Machine-learning estimates, not calculations

estimated r2SCAN+rVV10 predicts that copper(100) with a PdHg(101) overlayer has a work of separation of 2.8 J/m². estimated r2SCAN+rVV10 gives cobalt chromite (110) with a lanthanum oxyfluoride (100) overlayer a work of separation of 1.57 J/m². estimated r2SCAN+rVV10 gives P-62m CaP(10-10) on Pnma LaFeO3(100) a work of separation of 1.48 J/m². estimated r2SCAN+rVV10 predicts that Pmmn Cu3Al(021) on Im-3m Li(111) has a work of separation of 2.09 J/m². estimated r2SCAN+rVV10 gives Pnma ZrPtGe(100) on Pbcn W2C(010) a work of separation of 4.96 J/m². estimated r2SCAN+rVV10 gives cesium fluoride (100) with a nickel monoboride (010) overlayer (remark: this method failed a lab check: work of separation) a work of separation of 0.33 J/m². estimated r2SCAN+rVV10 predicts that magnesium molybdate (110) with a magnesium hydride (101) overlayer has a work of separation of 0.74 J/m². estimated r2SCAN+rVV10 gives Ru$_7$B$_3$(11-20) with a nickel carbide (10-14) overlayer a work of separation of 4.72 J/m². estimated r2SCAN+rVV10 predicts that dysprosium oxide (110) with a sodium tetrafluoroaluminate (010) overlayer has a work of separation of 1.39 J/m². estimated r2SCAN+rVV10 gives Fm-3m MgS(100) on F-43m BeTe(110) a work of separation of 0.22 J/m². estimated r2SCAN+rVV10 predicts that Fm-3m NiSi2(110) on Pm-3m TiTc(111) has a work of separation of 4.49 J/m². estimated r2SCAN+rVV10 gives barium triselenide (100) with a cesium hexachlorostannate (111) overlayer a work of separation of 0.19 J/m². estimated r2SCAN+rVV10 gives rhenium(10-11) with a zirconium dihydride (112) overlayer a work of separation of 3.65 J/m². estimated r2SCAN+rVV10 gives calcium(110) with a PtSn(10-11) overlayer a work of separation of 2.98 J/m². estimated r2SCAN+rVV10 gives zinc silicon nitride (100) with a copper cadmium germanium sulfide (110) overlayer a work of separation of 0.79 J/m². estimated r2SCAN+rVV10 gives Cmcm ZrTe5(010) on P63/mmc Ti2AlN(0001) a work of separation of 2.22 J/m². estimated r2SCAN+rVV10 gives Pd$_3$B(010) with an iron platinum (101) overlayer a work of separation of 2.8 J/m². estimated r2SCAN+rVV10 gives NiSi$_3$P$_4$(100) with a bismuth(01-12) overlayer (remark: this method failed a lab check: work of separation) a work of separation of 0.72 J/m². estimated r2SCAN+rVV10 gives sodium yttrium sulfide (0001) with a magnesium antimonide (10-11) overlayer a work of separation of 0.62 J/m². estimated r2SCAN+rVV10 predicts that calcium hydride chloride (001) with a manganese sulfide (100) overlayer has a work of separation of 0.62 J/m². estimated r2SCAN+rVV10 gives Pnma Cr3C2(001) on P63/mmc MnSb(10-10) a work of separation of 2.74 J/m². estimated r2SCAN+rVV10 predicts that lithium(100) with a ditungsten carbide (010) overlayer has a work of separation of 3.01 J/m². estimated r2SCAN+rVV10 predicts that P4/mbm Hf3Ge2(110) on Pm-3n Nb3Ge(110) has a work of separation of 4.42 J/m². estimated r2SCAN+rVV10 gives lead(001) on a silica(100) (rutile structure) substrate (remark: this method failed a lab check: a work of adhesion's change between two substrates) a work of separation of 0.35 J/m². estimated r2SCAN+rVV10 predicts that Sr$_4$As$_2$O(001) with a potassium iodide (110) overlayer has a work of separation of 0.32 J/m². estimated r2SCAN+rVV10 gives hafnium silicate (110) with a TaRu(111) overlayer (remark: this method failed a lab check: work of separation) a work of separation of 1.54 J/m². estimated r2SCAN+rVV10 predicts that RbHoS$_2$(11-20) with a palladium(100) overlayer (remark: this method failed a lab check: work of separation) has a work of separation of 1.64 J/m². estimated r2SCAN+rVV10 gives P63/mmc Sm(0001) on I4/mcm Mo5Si3(110) a work of separation of 3.39 J/m². estimated r2SCAN+rVV10 gives rubidium chloride (100) with an erbium antimonide (100) overlayer (remark: this method failed a lab check: work of separation) a work of separation of 0.28 J/m². estimated r2SCAN+rVV10 gives ScRh$_3$(110) with a V$_3$B$_2$(100) overlayer a work of separation of 5.54 J/m². estimated r2SCAN+rVV10 predicts that LaZn(110) with an yttrium dihydride (110) overlayer has a work of separation of 2.08 J/m². estimated r2SCAN+rVV10 predicts that P-31m PbSb2O6(10-11) on Pnma BaI2(101) has a work of separation of 0.66 J/m².